Values estimated by a neural network (not simulated directly).

ML-r2SCAN meta-GGA run on TlV3O6(SeO3)2 in P63 finished: electron effective mass m* = 9.7 m_e
ML-HSE06 hybrid DFT run on orthorhombic CsNbB₂O₆ in Pmn2₁, orthorhombic, interstitial hydrogen (remark: further charges may be stable) finished: E(+/0) - E_VBM = 3.86 eV
ML-r²SCAN+rVV10 run on a-In₀.₆₁Mg₀.₃₅P₀.₀₄O₁.₃₆₅ (remark: a learned potential made the glass) finished: Young's modulus (Y) = 111 GPa
ML-HSE06 hybrid DFT run on Ca2CdSbP in Cmc21 finished: predicted band-gap energy = 1.15 eV
ML-r2SCAN meta-GGA run on orthorhombic Y₂TiB₆ in Pbam, orthorhombic finished: predicted band-gap energy = 0.00 eV
ML-r²SCAN+rVV10 run on Y9Sc6In5Te18Se12 in Cmc21 finished: static dielectric constant = 15.9
ML-r²SCAN with hybrid band edges run on Mg₀.₆Ta₀.₄O₀.₈₅Si₀.₃₇/SiGe insulator-semiconductor interface (remark: a learned potential made the glass; this method failed a lab check) finished: conduction band offset (Mg₀.₆Ta₀.₄O₀.₈₅Si₀.₃₇ relative to SiGe) = 1.78 eV
ML-r²SCAN with HSE06's shift run on a-Ge₇₆Sb₈Sn₄Te₁₂ (remark: a learned potential made the glass; this method failed a lab check) finished: predicted E_Tauc = 0.27 eV
ML-r2SCAN meta-GGA run on hexagonal Co₆NiTe₉ in P6̄m2, hexagonal finished: predicted band-gap energy = 0.00 eV
an ML model of the study of adsorption in HSE06 (starting from r²SCAN's structures) run on orthorhombic V₃Si₂(061) slab in Cmcm, orthorhombic finished: HSE06 ΔE_ads(H) = -1.00 eV
ML-r2SCAN meta-GGA run on CoRhP in P4/nmm finished: heat of formation = -0.59 eV/atom
ML-r2SCAN meta-GGA run on tetragonal SrTh₁₃TeS₁₃ in P4/mmm, tetragonal finished: predicted band-gap energy = 0.00 eV
ML-r2SCAN meta-GGA run on Ca₅₅Co₁₈Ti₂₇ metallic glass (remark: a learned potential made the glass) finished: mass density ρ_m = 2.51 g/cc
ML-r2SCAN meta-GGA run on amorphous Bi51Sc49 oxide (remark: a learned potential made the glass) finished: low-frequency dielectric constant = 23.5
ML-r2SCAN meta-GGA run on monoclinic Mg₆Co₂C₅O₄(100) slab in P2₁/m, monoclinic finished: work function Φ = 3.03 eV
an ML model of a dielectric-dependent hybrid with spin–orbit coupling run on β-Al0.25In0.25Ga1.5O3/β-Al1.25Ga0.75O3 on β-In0.25Ga1.75O3(−201) (remark: this method failed a lab check) finished: valence band offset (β-Al₀.₂₅In₀.₂₅Ga₁.₅O₃ relative to β-Al₁.₂₅Ga₀.₇₅O₃) = 0.32 eV